Surrogate-model predictions for materials that may not exist:

According to ML-DFT-r2SCAN, the dilute limit of Ag doping in niobium metal in Im-3m has a dissolution energy from the elemental solute of 0.70 eV.

At the ML model of a dielectric-dependent hybrid with spin–orbit coupling level, a SrTiO3/BaSnO3 heterostructure (substrate: KNbO3(001)) (remark: this method failed a lab check) shows a VBO (SrTiO3 relative to BaSnO3) of 0.87 eV.

At the ML-DFT-r2SCAN level, a single O ↔ S site swap in lutetium oxysulfide in P6_3/mmc (charge: 0) shows a formation energy of a pair of neighbouring anti-site defects of 3.97 eV.

According to ML-r2SCAN+rVV10, a Cs2BiAsCl8(0001) slab in R-3m has a surface energy σ of 0.15 J/m^2.

According to ML-r2SCAN+rVV10, Rb2Al8Te13 in P2_1/m has an enthalpy of formation of -0.67 eV atom⁻¹.

According to ML-DFT-r2SCAN, the (001) surface of NaSr2B17C in Cm has an IP of 3.56 eV.

At the ML-r2SCAN+rVV10 level, indium(III) phosphate in P4_2/m shows a bulk modulus K of 87 GPa.

At the ML-DFT-r2SCAN level, amorphous Al2O3-SiO2-Y2O3 (38.7 mol% SiO2 and 2.4 mol% Y2O3, balance Al2O3) (remark: a learned potential made the glass) shows a formation energy E_f of -3.09 eV atom⁻¹.

According to ML-DFT-r2SCAN, Mg5Zr6Ti4O25 in Pbam has an effective mass of electrons of 4.2 m0.

At the ML-DFT-r2SCAN level, amorphous SiO2/HfO2 with an oxide layer of 50% Eu and 50% Nb (remark: a learned potential made the glass; this method failed a lab check; the HfO2 is largely crystalline) shows a ΔVt of -0.236 V.

At the ML-RPBE level, an IrCuH(101) slab in P4/nmm shows an E_ads(H) from RPBE of -0.33 eV.

According to ML-r2SCAN+rVV10, a MoO3·H2O(01-1) slab in P1 has a surface energy σ of 0.37 J/m^2.

At the ML-DFT-r2SCAN level, Ca-doped Mo at 600 K shows a Gibbs free energy of grain boundary segregation of -1.48 eV.

According to ML-r2SCAN+rVV10, a neutral silver vacancy defect (v_Ag) in AgIn3P2S2 in P-4m2 (Ag-rich) has an E_form of 0.81 eV.

According to ML-DFT-HSE06, amorphous S36Se27Ga17Sb13Te7 (remark: a learned potential made the glass) has a predicted E_g (without band tails) of 1.83 eV.

According to ML-r2SCAN+rVV10, MgMn3Se4 in P-4m2 (temperature: 300) has a directionally averaged lattice thermal conductivity κ_l at 300 K for a monoisotopic composition (Peierls–Boltzmann equation, r2SCAN) of 10.9 W m⁻¹ K⁻¹.